Estimated by a model fitted to DFT

* wurtzite GaN, oxygen in place of one nitrogen atom next to yttrium on the gallium site: surrogate HSE06 binding energy (positive if they attract) (O_N(+1) + Y_Ga(0) → O_N–Y_Ga(+1)) 0.45 eV
* hafnon (HfSiO4), nearest-neighbor pair of a F_i interstitial and a Cl atom at an interstitial site: ML-predicted HSE06 charge-conserving binding energy for Cl_i(+1) + F_i(0) → Cl_i–F_i(+1) 1.21 eV
* c-Si, one Pd atom in place of a host Si atom paired with an interstitial K atom at nearest-neighbour distance: ML-predicted HSE06 binding energy when E_F lies at the conduction band's bottom 0.76 eV
* bixbyite Sc2O3, O substituting for Sc adjacent to one Sc atom in place of a host O atom: estimated HSE06 energy released by the reaction O_Sc(+1) + Sc_O(+5) → O_Sc–Sc_O(+6) 1.57 eV